| Crystal | Theory | Valence offset (film less substrate) [eV] |
|---|---|---|
| LiCl(100) (Fm-3m)/Ba2HfS4(001) (I4/mmm) interface | ML-r2SCAN+rVV10 with HSE06 band edges | -2.38 |
| BaZnOS(011) (Cmcm)/Bi2Te3(0001) (R-3m) interface | ML-r2SCAN+rVV10 with HSE06 band edges | 0.14 |
| P2/c ZnWO4(010) on Ama2 Sr2SnS4(010) | ML-r2SCAN+rVV10 with HSE06 band edges | -2.01 |
| LuPO4(100) (I4_1/amd)/SrS(100) (Fm-3m) interface | ML-r2SCAN+rVV10 with HSE06 band edges | -2.94 |
| Al2O3(01-12) (R-3c)/Ge2N2S(110) (Cmc2_1) interface | ML-r2SCAN+rVV10 with HSE06 band edges | -1.75 |
| LaTaO4(001) (P2_1/c)/Bi2S3(100) (Pnma) interface | ML-r2SCAN+rVV10 with HSE06 band edges | -1.49 |
| Sc2O3(100) (Ia-3)/SrBiO3(010) (P2_1/c) interface | ML-r2SCAN+rVV10 with HSE06 band edges | -1.80 |
| MoSe2(0001) (P6_3/mmc)/ZnS(110) (F-43m) interface | ML-r2SCAN+rVV10 with HSE06 band edges | 1.40 |
| NaMgF3(010) (Pnma)/Al5C3N(0001) (P6_3/mmc) interface | ML-r2SCAN+rVV10 with HSE06 band edges | -5.57 |
| P43212 ZnP2(001) on Fd-3m Si(111), fit 2 | ML-r2SCAN+rVV10 with HSE06 band edges | -0.72 |
| F-43m SiC(110) on I-42d AgInTe2(110) | ML-r2SCAN+rVV10 with HSE06 band edges | -1.01 |
| P-31m InSiTe3(0001) on F-43m SiC(110) | ML-r2SCAN+rVV10 with HSE06 band edges | 0.99 |
| Cmce FeSi2(110) on R3m MoS2(0001) | ML-r2SCAN+rVV10 with HSE06 band edges | 0.30 |
| P21/m V2O5(001) on Pm-3m TlBr(110) | ML-r2SCAN+rVV10 with HSE06 band edges | -2.73 |
| PtP2(100) (Pa-3)/BP(110) (F-43m) interface | ML-r2SCAN+rVV10 with HSE06 band edges | -0.25 |
| I-42d CuAlS2(101) on Cmc21 Sr2Nb2O7(010), fit 2 | ML-r2SCAN+rVV10 with HSE06 band edges | 2.50 |
| CaO(100) (Fm-3m)/CsPbF3(100) (Pm-3m) interface, coincidence cell 3 | ML-r2SCAN+rVV10 with HSE06 band edges | -0.83 |
| InSe(0001) (R3m)/Si(100) (Fd-3m) interface, coincidence cell 2 | ML-r2SCAN+rVV10 with HSE06 band edges | 0.03 |
| CuCl(100) (F-43m)/HfZrO4(001) (P2_1) [ferroelectric hafnia (100)] interface | ML-r2SCAN+rVV10 with HSE06 band edges | 3.22 |
| RbCl(100) (Fm-3m)/SrTe(100) (Fm-3m) interface, coincidence cell 2 | ML-r2SCAN+rVV10 with HSE06 band edges | -3.61 |
| MgGeAs2(100) (I-42d)/SiO2(100) (P4_12_12) interface | ML-r2SCAN+rVV10 with HSE06 band edges | 3.92 |
| CaP(10-10) (P-62m)/LiOH(001) (P4/nmm) interface | ML-r2SCAN+rVV10 with HSE06 band edges | 4.95 |
| Pnma ScAlO3(100) on Pnma Sb2S3(100) | ML-r2SCAN+rVV10 with HSE06 band edges | -2.17 |
| ZnS(111)A (F-43m)/ScAlN2(110) (Pmc2_1) [wurtzite (10-10)] interface | ML-r2SCAN+rVV10 with HSE06 band edges | 0.35 |